A fitted model's guesses for real and hypothetical materials

When ScRu on ZnTe(110) is calculated with ML-r²SCAN with HSE06 band edges (remark: this method failed a lab check), the electron barrier is 0.83 eV. We ran ML-r²SCAN on a (1 3 1)-oriented surface of Ti2Pt8P (space group Amm2) and found that its surface energy is 1.68 J/m2. When Na3LiCa4Sb4 (space group P4/nmm) is calculated with ML-r²SCAN, the mean lattice thermal conductivity with one isotope of each element at 300 K by the Boltzmann equation in r2SCAN is 1.87 W/(m K). When melt-quenched amorphous HfTaMgOx (Hf:Ta:Mg = 41:35:24) is calculated with ML-r²SCAN+rVV10 (remark: a learned potential made the glass), the Young's modulus is 124 GPa.